Machine-learning estimates, not calculations

compound & functional & remark & work of separation [J m-2] \\
\hline
Pm-3m TmTl(110) on Fd-3m LaNi2(110) & surrogate r2SCAN+rVV10 & - & 2.5 \\
Pnma NiSi(001) on R-3m PdCoO2(01-15) & surrogate r2SCAN+rVV10 & - & 3.36 \\
cubic Li$_2$O(111)/hexagonal Li$_3$P(0001) interface & surrogate r2SCAN+rVV10 & - & 0.62 \\
monoclinic ScAl$_3$N$_4$(010) [wurtzite (11-20)]/orthorhombic K$_2$SO$_4$(100) interface & surrogate r2SCAN+rVV10 & - & 0.82 \\
hexagonal Nb$_3$Se$_4$(10$\bar{1}$0)/cubic CaO(100) interface & surrogate r2SCAN+rVV10 & this method failed a lab check: work of separation & 1.2 \\
cubic Mo$_3$Ge(100)/rhombohedral Bi$_2$Se$_3$(0001) interface & surrogate r2SCAN+rVV10 & this method failed a lab check: work of separation & 2.33 \\
I4/mmm TiAl3(112) on Fm-3m Pt(111) & surrogate r2SCAN+rVV10 & - & 5.43 \\
tetragonal FePt(101)/orthorhombic Ag$_2$GeO$_3$(001) interface & surrogate r2SCAN+rVV10 & this method failed a lab check: work of separation & 2.17 \\
Fm-3m PaN(111) on Cmcm TiSi2(001) & surrogate r2SCAN+rVV10 & - & 3.17 \\
Pm-3m KZnF3(110) on Fm-3m Rb2Se(110) & surrogate r2SCAN+rVV10 & - & 0.75 \\
cubic TiRu(110)/cubic V(110) interface & surrogate r2SCAN+rVV10 & - & 6.03 \\
tetragonal W$_2$B(001)/monoclinic NdB$_3$O$_6$(10$\bar{1}$) interface & surrogate r2SCAN+rVV10 & this method failed a lab check: work of separation & 1.64 \\
cubic Au(100)/cubic HfIr$_3$(111) interface & surrogate r2SCAN+rVV10 & - & 3.45 \\
trigonal Sc$_2$C(01$\bar{1}$1)/orthorhombic NiSi(011) interface & surrogate r2SCAN+rVV10 & - & 3.03 \\
F-43m BeTe(111)A on I-42m Ag2BaGeS4(100) & surrogate r2SCAN+rVV10 & - & 1.08 \\
cubic YZn(111)/orthorhombic ZrPtGe(001) interface & surrogate r2SCAN+rVV10 & - & 3.42 \\
Pt3Sn(111) on CaO(110) (rock salt structure) & surrogate r2SCAN+rVV10 & this method failed a lab check: a work of adhesion's change between two substrates & 1.88 \\
Rh(111) on caesium chloride-structured RuSi(110) & surrogate r2SCAN+rVV10 & this method has passed no lab check, and failed one on pairs that react & 4.61 \\
cubic LuN(100)/rhombohedral YOF(0001) interface & surrogate r2SCAN+rVV10 & - & 0.92 \\
cubic YZn(111)/cubic GaSb(110) interface & surrogate r2SCAN+rVV10 & this method failed a lab check: work of separation & 2.03 \\
cubic Cu$_3$Au(111)/hexagonal Hf$_3$Al$_3$C$_5$(0001) interface & surrogate r2SCAN+rVV10 & - & 3.15 \\
Pm-3m SrMnO3(100) on P-43m Cu3VSe4(100) & surrogate r2SCAN+rVV10 & - & 1.22 \\
F-43m BeS(111)B on R-3m CuInO2(01-12) & surrogate r2SCAN+rVV10 & - & 1.36 \\
tetragonal CaWO$_4$(001)/orthorhombic CaTiO$_3$(001) interface & surrogate r2SCAN+rVV10 & - & 0.96 \\
tetragonal Hf$_3$Si$_2$(110)/cubic ZrCoBi(110) interface & surrogate r2SCAN+rVV10 & this method failed a lab check: work of separation & 3.21 \\
HfO$_2$(011) [Pbca]/rhombohedral ZnSnF$_6$(01$\bar{1}$2) interface & surrogate r2SCAN+rVV10 & - & 1 \\
tetragonal TaP(101)/hexagonal Os(10$\bar{1}$1) interface & surrogate r2SCAN+rVV10 & - & 5.17 \\
Cmcm Nb2B3(010) on Pnma CoB(001) & surrogate r2SCAN+rVV10 & - & 4.73 \\
Pnma MgB4(101) on Pm-3m CsBr(110) & surrogate r2SCAN+rVV10 & - & 0.59 \\
P-6m2 WC(10-11) on Pm-3m RbAu(110) & surrogate r2SCAN+rVV10 & this method failed a lab check: work of separation & 1.35 \\
cubic FeCo(110)/rhombohedral RbDyO$_2$(10$\bar{1}$1) interface & surrogate r2SCAN+rVV10 & this method failed a lab check: work of separation & 0.62 \\
orthorhombic Rb$_2$PtS$_2$(001)/rhombohedral GeTe(11$\bar{2}$0) interface & surrogate r2SCAN+rVV10 & - & 0.37 \\